Machine-learning estimates, not calculations

## Mg(0001)/CuAl2-type Ta2Si(112) interface
ML-estimated r2SCAN+rVV10 results
remark: this method has passed no lab check, and failed one on pairs that react
work of interfacial separation per unit area: 2.3 J/m²

## orthorhombic TiSi(001)/orthorhombic CuSe2(001) junction
ML-estimated r2SCAN+rVV10 results
interface separation energy: 2.11 J/m²

## orthorhombic PdSe2(001)/monoclinic Al2O3(100) junction
ML-estimated r2SCAN+rVV10 results
interface separation energy: 0.41 J/m²

## hexagonal Ti2AlN(0001)/hexagonal YbSi2(11-20) junction
ML-estimated r2SCAN+rVV10 results
interface separation energy: 3.2 J/m²

## monoclinic CoGe(100)/orthorhombic Rb2PtS2(001) junction
ML-estimated r2SCAN+rVV10 results
remark: this method failed a lab check: work of separation
interface separation energy: 0.56 J/m²

## Na(110)/lithium niobate-type LiTaO3(10−10) interface
ML-estimated r2SCAN+rVV10 results
remark: this method failed a lab check: a work of adhesion's change between two substrates
work of interfacial separation per unit area: 0.77 J/m²

## cubic Rh(111)/rhombohedral RbHoS2(0001) junction
ML-estimated r2SCAN+rVV10 results
remark: this method failed a lab check: work of separation
interface separation energy: 0.41 J/m²

## cubic CsHgF3(100)/tetragonal MgH2(100) junction
ML-estimated r2SCAN+rVV10 results
interface separation energy: 2.01 J/m²

## orthorhombic AlGaN2(100) [wurtzite (11-20)]/orthorhombic MgTi2O5(001) junction
ML-estimated r2SCAN+rVV10 results
interface separation energy: 1.51 J/m²

## P-3m1 CaI2(0001) on I-42d CuPN2(110)
ML-estimated r2SCAN+rVV10 results
interface separation energy: 0.33 J/m²

## trigonal TiTe2(0001)/cubic LuS(100) junction
ML-estimated r2SCAN+rVV10 results
interface separation energy: 0.98 J/m²

## tetragonal Ni2B(110)/monoclinic ZrTe3(10-1) junction
ML-estimated r2SCAN+rVV10 results
interface separation energy: 2.34 J/m²

## rhombohedral B(10-11)/orthorhombic MgB4(100) junction
ML-estimated r2SCAN+rVV10 results
interface separation energy: 2.55 J/m²

## cubic InTe(111)/tetragonal V3S(110) junction
ML-estimated r2SCAN+rVV10 results
interface separation energy: 1.55 J/m²

## cubic Pt(110)/rhombohedral RbLuSe2(11-20) junction
ML-estimated r2SCAN+rVV10 results
remark: this method failed a lab check: work of separation
interface separation energy: 1.73 J/m²

## rhombohedral As(0001)/trigonal Ge2Sb2Te5(0001) junction
ML-estimated r2SCAN+rVV10 results
remark: this method failed a lab check: work of separation
interface separation energy: 0.28 J/m²